According to ML-r2SCAN, Ag7Te2S2 (C2/m) has a formation energy from the elements of -0.03 eV per atom.
At the ML-HSE06 level, the (001) face of Cu3SmS3 (P212121) (from the bulk band edges) (remark: 4f levels left out) shows a VBM depth below vacuum of 5.86 eV.